Machine-learning estimates, not calculations

When the barium-sodium pair (Ba$_{\mathrm{Hf}}$–Na$_{\mathrm{Hf}}$) in baddeleyite-type hafnium oxide is calculated with estimated HSE06 hybrid DFT, the binding energy (positive if they attract) (Ba_Hf(-2) + Na_Hf(-1) → Ba_Hf–Na_Hf(-3)) is 1.32 eV.